Q: What does ML-r2SCAN+rVV10 give for P4/nmm BaHCl(001) on Fm-3m Mg2Ge(111), fit 2 (remark: this method failed a lab check)?
A: The work of separation is 0.4 J/m².

Q: What does ML-r²SCAN give for barium metaantimonate (Cmcm) (temperature: 300)?
A: The mean lattice thermal conductivity with one isotope of each element at 300 K by the Boltzmann equation in r2SCAN is 6 W/(m K).

Task: estimate the ML-r²SCAN result for HfYTeO₆ (C2/c).
Answer: bulk modulus 130 GPa

Task: estimate the ML-r2SCAN+rVV10 result for ZrS₃ monolayer contacted by TiC(100).
Answer: unrelaxed work of separation 0.4 J/m²

Task: estimate the ML-HSE result for the (100) face of iron(III) arsenate (Pnma) (from the bulk band edges).
Answer: ionization energy 10.1 eV

Q: What does ML-HSE give for PdMn₂Ta₂CaO₁₄ (P-1)?
A: The electronic permittivity is 4.9.

Q: What does ML-HSE give for BaLu2Te4 (Pnma)?
A: The predicted band gap is 1.3 eV.

Q: What does ML-r2SCAN with HSE06's shift give for amorphous Nb-Ga-La-O (cation ratio Nb:Ga:La = 57:38:5) (remark: a learned potential made the glass; this method failed a lab check)?
A: The predicted Tauc gap is 4.4 eV.

Q: What does ML-r2SCAN+rVV10 give for amorphous Sb-Se-S (33 at.% Se and 28 at.% S, balance Sb) (remark: a learned potential made the glass)?
A: The Young's modulus is 19 GPa.

Q: What does ML-r²SCAN give for C₂HfO₆ (Pnnm) (temperature: 300)?
A: The mean lattice thermal conductivity with one isotope of each element at 300 K by the Boltzmann equation in r2SCAN is 1.6 W/(m K).

Q: What does ML-r2SCAN with HSE06 band edges give for silicon on the gallium site in digallium trisulfide (P6₁) (remark: further charges may be stable)?
A: The transition level above valence band (+1/0) is 2.3 eV.

Q: What does an ML model of a learned potential give for amorphous Ta-Si-Mg-Y-O (cation ratio Ta:Si:Mg:Y = 47:19:18:16)?
A: The density is 5.7 g/cm³.

Task: estimate the ML-r2SCAN+rVV10 result for ordered NiSn₀.₇₅Ge₀.₂₅Te₃ (Pmmm).
Answer: shear modulus 20 GPa

Task: estimate the ML-r2SCAN+rVV10 with HSE06 band edges result for BiOI monolayer contacted by Sn(100) (remark: this method failed a lab check).
Answer: electron barrier -0.3 eV

Q: What does ML-r²SCAN give for Fe₆Ba₂Se₁₁ (Pnnm)?
A: The shear modulus is 17 GPa.

Q: What does ML-r²SCAN give for TeRuO₅ (Pnma)?
A: The hole mass is 2.3 m_e.

Task: estimate the ML-r2SCAN+rVV10 with HSE06 band edges result for the CdS(11-20) (P6₃mc)/Sb₂AsS₂(20-1) (C2/m) interface.
Answer: valence offset (film less substrate) -1.8 eV

Task: estimate the ML-r²SCAN result for a neutral nitrogen vacancy defect in ZnThSbN (P4/nmm) (N-rich chemical potentials).
Answer: formation energy 3.8 eV

Q: What does an ML model of a dielectric-dependent hybrid+SOC give for the YₓBi₁₋ₓInO₃ (x = 0.5)/PbZrₓTi₁₋ₓO₃ (x = 0.5) heterojunction on CaZr₀.₇₅Ti₀.₂₅O₃(001) (remark: this method failed a lab check)?
A: The hole barrier from the first layer into the second is -0.1 eV.

Task: estimate the ML model of a dielectric-dependent hybrid+SOC result for the LaScO₃/SrHfO₃ heterojunction on LaInO₃(001) (remark: this method failed a lab check).
Answer: electron barrier from the first layer into the second -0.2 eV

Task: estimate the ML-r2SCAN+rVV10 result for a dilute Fe solute in Sb (R-3m).
Answer: heat of solution from its element 1.7 eV

Task: estimate the ML-r2SCAN with hybrid band edges result for amorphous Tm0.7Mg0.3O1.35 on GaN (remark: a learned potential made the glass; this method failed a lab check; 4f levels left out).
Answer: electron barrier 1.3 eV

Q: What does ML-GGA-PBEsol give for MnRh (Fd-3m)?
A: The predicted band gap is 0.0 eV.

Task: estimate the ML-r2SCAN+rVV10 with HSE06 band edges result for a TiRe(110) (Pm-3m)/WS₂(0001) (P6₃/mmc) stack (remark: this method failed a lab check).
Answer: electron barrier 0.7 eV